According to ML-r2SCAN+rVV10, monoclinic NbAs2 (001)/tetragonal RuSe2 (100), coincidence cell 4 (remark: this method failed a lab check) has an ideal work of separation (W_sep) of 2.3 J/m^2.

According to ML-r²SCAN, NdAl3(BO3)4 (C2/c) (temperature: 300) has an isotopically pure average lattice thermal conductivity at 300 K (r2SCAN, BTE) of 8 W m-1 K-1.